Neural-network predictions for materials that may not exist:

| formula | space group | system | theory | remark | result |
|---|---|---|---|---|---|
| La | P63/mmc | dilute P solute | ML-r²SCAN | - | solution energy relative to the elemental solute -2.27 eV |
| EuNaO₂ | P6₃/mmc | - | ML-r²SCAN | - | mh* 3.5 mₑ |
| GaN/a-P₂Hf₂O₉ interface | - | - | ML-r2SCAN with hybrid band edges | a learned potential made the glass; this method failed a lab check | conduction band discontinuity (insulator minus the semiconductor) 3.38 eV |
| B₂FeO₆Sc(101̄4) surface | R3̄ | - | an ML model of the study of adsorption in HSE06 (starting from r2SCAN's structures) | - | Ead of H using HSE06 -0.72 eV |
| ZrW₂(110) [Fd3̄m]/MgAl₂O₄(111) [Fd3̄m] Schottky contact | - | - | ML-r2SCAN+rVV10 with HSE06 band edges | this method failed a lab check | n-type SBH 2.23 eV |
| Cu₂HfO₆Zr(001) surface | P2₁ | - | ML-r²SCAN | - | surface energy 1.20 J/m^2 |
| amorphous In42Si19Sn11Mg28 | - | - | ML-r2SCAN+rVV10 | a learned potential made the glass | formation energy per atom (E_form) 0.04 eV/atom |
| Cl₃H₉Pb₄Sn | P2₁/m | - | ML-HSE | - | predicted bandgap 2.37 eV |
| Rh₂SSe₇Ti₃(011) surface | P1 | - | an ML model of the study of adsorption in HSE06+D4 (starting from r2SCAN's structures) | - | adsorption energy E_ads of H₂O calculated using HSE06 with the D4 dispersion correction -1.06 eV |
| Sb₂Se₃(101) [Pnma] on BaHCl(001) [P4/nmm], lattice match 3 | - | - | ML-r2SCAN+rVV10 with HSE06 band edges | - | valence band offset Ev(film) − Ev(substrate) 0.47 eV |
| MgMnSe₂ | I4₁/acd | - | ML-r²SCAN | - | mh* 1.40 mₑ |
| Ca(110) [Fm3̄m]/CaO(100) [Fm3̄m] Schottky contact | - | - | ML-r2SCAN+rVV10 with HSE06 band edges | this method failed a lab check | n-type SBH 0.86 eV |
| Al₂LiNO₂ | Pnnm | - | ML-HSE | - | predicted bandgap 5.54 eV |
| Ba3Pd2PtRhO10 | P1 | - | ML-r2SCAN and HSE06 | - | static dielectric constant ε0 15.5 |
| SrGeO2 | Pnma | (100) surface | ML-r²SCAN | - | ionization potential 5.18 eV |
| Hf3Mn2Cr9TeO36 | R3c | - | ML-r2SCAN+U and HSE06 | - | static dielectric constant ε0 9.6 |